Calculated results with some random noise added

With approximate HSE06, we obtain for fluorine in an interstitial position (F_i) in m-ZrO2 (remark: F_i(+1) can rearrange into a lower defect; the host may rearrange around F_i(0); F_i can rearrange into a lower defect) a transition level above valence band (+1/0) of 0.05 eV. With approximate HSE06, we obtain for Al on Hf's site next to interstitial H in HfZrO4 (space group Pc) (an ordered alloy) a transition level above valence band (0/-2) of 3.94 eV. Calculations on the hydrogen-hydrogen pair (H_i–H_i) in ferroelectric orthorhombic HfO2 with approximate HSE06 yield a transition level above valence band (+2/0) of 3.38 eV. With approximate HSE06, we obtain for the magnesium-magnesium pair (MgAl–MgAl) in wurtzite AlN a transition level above valence band (-1/-2) of 1 eV.